We used a machine-learned model to estimate what the named method would give for every value below; these are not calculations or measurements. Some random noise has been added.

If ML-predicted r2SCAN+rVV10 is used for Ta(110) bonded to AlF3(01-12) (rhombohedral trifluoride structure) with an amount of P equivalent to 0.42 ML in between (remark: this method failed a lab check: a work of adhesion's change between two substrates), the resulting relaxed film-substrate work of separation is 1.0 J/m2.
ML-predicted r2SCAN+rVV10 puts the film-substrate work of separation (including relaxation, with the impurity remaining on the surface where it is more stable) for the interface between Sn(100) and litharge-type SnO(001) containing 1.2e15 Si atoms per square centimetre (remark: this method failed a lab check: a work of adhesion's change between two substrates) at 0.70 J/m².
At the ML-predicted r2SCAN+rVV10 level, the impurity-modified work of separation for the TiAl(101)/rutile-type IrO2(100) junction incorporating H at an areal density of 12.7 nm^-2 (remark: this method has passed no lab check, and failed one on pairs that react) is about 4.1 J/m2.
In the ML-predicted r2SCAN description of the Nb(110)-on-zircon-type HfSiO4(101) interface carrying 1.1e15 atoms/cm² of H (remark: not checked against measurements), the relaxed work of separation (impurity left on the energetically preferred surface) is 0.9 J/m2.
For Ta(110) on rock salt-type MgO(110) with S at 1.00 monolayer coverage trapped beneath the film (remark: not checked against measurements), ML-predicted r2SCAN gives the relaxed work of separation (cost per unit area of detaching the film, with the impurity on the more favourable face) as 0.46 J/m².
Estimated relaxed work of separation (cost per unit area of detaching the film, with the impurity on the more favourable face) for Sn(100) deposited over F at a dose of 6.2e14 cm^-2 on Ti-ended Ti3SiC2(0001) (312 MAX structure) (remark: not checked against measurements) (ML-predicted r2SCAN): about 1.11 J/m².
What does ML-predicted r2SCAN give for the relaxed film-substrate work of separation of Cu(001) bonded to rock salt-type TiC(110) with 5.0 atoms/nm² of Si in between (remark: not checked against measurements)? 2.5 J/m².
Using ML-predicted r2SCAN, we find that the separation energy per unit area (after relaxation, impurity kept on the side that minimizes the energy) for the Al(111)/Zr-ended ZrB2(0001) (aluminium diboride structure) interface after the addition of 11.5 atoms/nm² of N (remark: not checked against measurements) is 3.2 J/m2.
What does ML-predicted r2SCAN give for the film-substrate work of separation (including relaxation, with the impurity remaining on the surface where it is more stable) of Os(0001) on fluorite-type CaF2(111) with 10.1 atoms of Si per square nanometre where the two meet (remark: not checked against measurements)? 0.4 J/m2.
The ML-predicted r2SCAN+rVV10 prediction for the relaxed separation work (lower of the values for leaving the impurity on the film or on the substrate) of a film of Au(001) on PtCoO2(01-12) (delafossite structure) with 2.3e14 H atoms per square centimetre at the interface (remark: this method has passed no lab check, and failed one on pairs that react) is 1.94 J/m².
